Output of a DFT surrogate for possibly hypothetical materials (not calculations).

With ML-r2SCAN, we obtain for BaMgCd4Al2 (R-3m, No. 166) a ħω of the lowest plasmon of 10.1 eV.
Calculations on Zr2CdPb3 (Cmmm, No. 65) with ML-r2SCAN yield a density of 10.4 g/cc.
Calculations on Y4Ti4V5Ga3O23 (Pm) with ML-r2SCAN+U yield a longitudinal sound velocity vL of 7.15 km/s.
With ML-r2SCAN, we obtain for CsPbIO6 (P6322, No. 182) (temperature: 300 K) a frequency ω at which the normalized cumulative κL reaches 50% of 42.5 1/cm.
With ML-r2SCAN, we obtain for Ca7Zn4Ga2Sn19 (Amm2, No. 38) an average imaginary part of the interband relative permittivity (800–2500 nm) of 54.5.
Calculations on Ti11VHg3N7 (Amm2, No. 38) with ML-PBEsol yield a mean atomic volume of 12.3 A^3/atom.
Calculations on Gd2Si2O7 (P41212, No. 92) with ML-r2SCAN yield a splitting between the lowest CB and the next like-spin CB of 0.00 eV.
With ML-r2SCAN+U, we obtain for LaMnF7 (P21/c) a splitting between the lowest CB and the next like-spin CB of 0.00 eV.
Calculations on Ni3ZnSi2 (P1) with ML-r2SCAN yield a C12 of 139 GPa.
Calculations on Ce3PrSn4S4 (P21/c, No. 14) with ML-r2SCAN yield a vibrational free energy at 50 K of 25.5 meV/atom.
Calculations on PbMn3Br8 (Pmc21, No. 26) with ML-r2SCAN+U+rVV10 and HSE06 yield an IR intensity summed over all modes of 1609 km/mol.
Calculations on Ba2Zn5Al5 (Amm2, No. 38) with ML-r2SCAN yield an interband contribution to ε2 at 1.5 eV of 37.2.
Calculations on a neutral N monovacancy (VN) in Li2MgTi2N4 (R-3m, No. 166) with ML-r2SCAN yield a change in total cell magnetization due to one vacancy of 0.002 μ_B.
With ML-r2SCAN+U and HSE06, we obtain for MnAsF4 (P21/m, No. 11) a lattice contribution to the permittivity ε_latt of 6.2.
With ML-r2SCAN+rVV10 shifted to the HSE06 gap, we obtain for C8H6F2O5W (P-1) an optical birefringence at 589 nm of 0.29.
Calculations on Y2Mg2Mn3Bi3Se5 (Cm) with ML-r2SCAN yield a maximum squared thickness-shear coupling factor of 2.1 %.
Calculations on Ca16NiSi7O32 (P1, No. 1) with ML-r2SCAN yield an energy harvesting figure of merit in the optimum orientation of 3.20 GPa.
Calculations on Dy3Lu21UTl6O42 (Cm, No. 8) with ML-r2SCAN shifted to the HSE06 gap yield a c-axis refractive index at 589 nm of 2.06.
With ML-r2SCAN, we obtain for FeZnInRuO6 (Ibca, No. 73) a Young's modulus E of 174 GPa.
With ML-r2SCAN+U, we obtain for Ba2Cd3F10 (C2/m, No. 12) (temperature: 300 K) a median group velocity of heat-carrying phonons of 1.97 km/s.
With ML-r2SCAN, we obtain for RbScCr2S8 (Pnma, No. 62) a mean atomic volume of 23.2 A^3/atom.
With ML-r2SCAN, we obtain for HfNi2 (Fd-3m) a ħω of the lowest plasmon of 14.7 eV.
With ML-r2SCAN+rVV10 shifted to the HSE06 gap, we obtain for C13H17NO2S (P-1) a threshold energy for direct absorption of 1 per micrometer of 4.16 eV.
Calculations on TiTe (P4/nmm, No. 129) with ML-r2SCAN+rVV10 yield a DOS(EF) of 0.556 per eV per atom.